Surrogate-model predictions

Mo2B(101) (I4/mcm)/PdCoO2(01-12) (R-3m) was studied in estimated r2SCAN+rVV10, where its work of separation (WoS) equals 3.22 J/m2.
Nb(110) (Im-3m)/W2B(001) (I4/mcm) was studied in estimated r2SCAN+rVV10, where its work of separation (WoS) equals 5.7 J/m2.
CoAl(110) on NiSi(011) (MnP structure) was studied in estimated r2SCAN+rVV10 (remark: this method has passed no lab check, and failed one on pairs that react), where its interfacial cleavage energy equals 3.58 J/m2.
Within estimated r2SCAN+rVV10, Rh(111) on CoSi2(111) (fluorite structure) (remark: this method has passed no lab check, and failed one on pairs that react) is found to have an interfacial cleavage energy of 4.66 J/m2.